| Crystal | Space group | Method | Result |
|---|---|---|---|
| C5H9TaO6Ru | P-1 | ML-r²SCAN+rVV10 | hole effective mass m_h* 21.4 m_0 |
| BaGa₂O₇B₂ | P2₁, no. 4 | ML-r²SCAN | hole effective mass m_h* 13.7 m_0 |
| Al₂Ba₄TeSeS₅ | P1̄, no. 2 | ML-r²SCAN+rVV10 | hole effective mass m_h* 1.52 m_0 |
| C7H8O9PbS | P-1 | ML-r²SCAN+rVV10 | hole effective mass m_h* 6.1 m_0 |
| YbSrGe₄N₇ | P6₃mc, no. 186 | ML-r²SCAN | hole effective mass m_h* 2.63 m_0 |
| PtLiFrCl₆ | P312, no. 149 | ML-r²SCAN+rVV10 | hole effective mass m_h* 8.6 m_0 |
| GaMgSbS | R3m, no. 160 | ML-r²SCAN+rVV10 | hole effective mass m_h* 0.312 m_0 |
| Be₅Sc₅K₅Se₉O₆ | P1̄, no. 2 | ML-r²SCAN | hole effective mass m_h* 0.88 m_0 |
| PdK₄Sb₂Se₈ | P1̄, no. 2 | ML-r²SCAN+rVV10 | hole effective mass m_h* 3.17 m_0 |
| Rb2SiSe2S | C2/m | ML-r²SCAN+rVV10 | hole effective mass m_h* 2.50 m_0 |
| Rb₂SBr₄ | I4/mmm, no. 139 | ML-r²SCAN+rVV10 | hole effective mass m_h* 8.1 m_0 |
| CdMg₂Cl₆ | P6₃mc, no. 186 | ML-r²SCAN+rVV10 | hole effective mass m_h* 3.5 m_0 |
| AlBe₂CN | R3m, no. 160 | ML-r²SCAN | hole effective mass m_h* 0.75 m_0 |
| Ba₃Cs₃Te₁₂As₁₁ | P4/nmm, no. 129 | ML-r²SCAN+rVV10 | hole effective mass m_h* 1.01 m_0 |
| Ba3CoPS7 | Pnma | ML-r²SCAN+rVV10 | hole effective mass m_h* 3.3 m_0 |
| Zn15O28 | P21/c | ML-r²SCAN+U | hole effective mass m_h* 3.4 m_0 |
| Tl₆Sr₅Ba₁₀Rb₄F₄₀ | P1̄, no. 2 | ML-r²SCAN+rVV10 | hole effective mass m_h* 7.6 m_0 |
| SrNdGaO4 | P4/nmm | ML-r²SCAN | hole effective mass m_h* 1.89 m_0 |
| Ra₂SrP₂ | P3̄m1, no. 164 | ML-HSE06 with spin-orbit coupling where it matters, averaged at 300 K | average effective mass of holes with the HSE06 hybrid functional 0.58 m_0 |
| NiOs15As32 | C2/m | ML-r²SCAN | hole effective mass m_h* 0.79 m_0 |
| Ba2V3B2H2O10 | C2/m | ML-r²SCAN+U | hole effective mass m_h* 11.6 m_0 |
| KRbB₂Br₈ | R3̄, no. 148 | ML-r²SCAN+rVV10 | hole effective mass m_h* 7.1 m_0 |
| ZnS₂C₂N₂ | P1̄, no. 2 | ML-r²SCAN+rVV10 | hole effective mass m_h* 2.60 m_0 |
| ZnSnPAs | R3m | ML-r²SCAN+rVV10 | hole effective mass m_h* 0.35 m_0 |